Approximate values: calculated results with some random noise added.

The value we adopt for the approximate HSE06 E(+/−) - E_VBM of P_Si in zircon (ZrSiO4) is about 5.69 eV.
When the O_i-F_O associate in hexagonal lanthanum sesquioxide (remark: the host may rearrange around F_O–O_i(+2); the host may rearrange around F_O–O_i(+1)) is treated with approximate HSE06, the E(2+/+) - E_VBM is about 0.40 eV.
For a system consisting of Ca on Hf's site next to Nb on Hf's site in monoclinic HfO2 (P21/c), the approximate HSE06 E(−/2−) - E_VBM is about 4.66 eV.
For reference, the approximate r2SCAN E(0/−) - E_VBM for Na on Mg's site next to Na on Mg's site in MgO (Fm-3m) is 0.30 eV.
Approximate HSE06 puts the E(−/2−) - E_VBM for the Y_Hf-N_O associate in hafnium(IV) silicate (I41/amd, #141) at 3.28 eV.
Note on the P_Te-P_Te associate in zinc-blende ZnTe: E(+/0) - E_VBM with approximate HSE06 is about 0.20 eV.
We report the approximate HSE06 E(0/−) - E_VBM for the Vac_B-Vac_As associate in zinc-blende boron monoarsenide (remark: v_As–v_B(-1) can rearrange into a lower defect; v_As–v_B can rearrange into a lower defect) as 0.59 eV.
Using approximate r2SCAN, we find that the E(−/2−) - E_VBM for Ge on Zr's site next to a vacancy of O in monoclinic ZrO2 (P21/c) is 3.48 eV.
For N on O's site next to a vacancy of O in α-quartz GeO2 (P3121) (remark: N_O–v_O(+1) has rearranged away from the named sites; N_O–v_O(0) has rearranged away from the named sites), the approximate HSE06 E(+/0) - E_VBM is 2.97 eV.
For a system consisting of the In_Ge-Ga_Ge associate in α-germanium, the approximate r2SCAN E(−/2−) - E_VBM is about 0.26 eV.
In the case of C on O's site next to C on O's site in monoclinic HfO2 (P21/c) (remark: C_O–C_O(+4) has rearranged away from the named sites; a level of C_O–C_O may be missing), the E(4+/2+) - E_VBM from approximate HSE06 is 1.8 eV.
This section concerns Ga on Mg's site next to a vacancy of O in MgO (Fm-3m), whose E(2+/+) - E_VBM in approximate r2SCAN is about 1.89 eV.
Estimated E(0/−) - E_VBM for B on C's site next to a vacancy of C in 4H-SiC (P63mc) (approximate r2SCAN): about 1.85 eV.
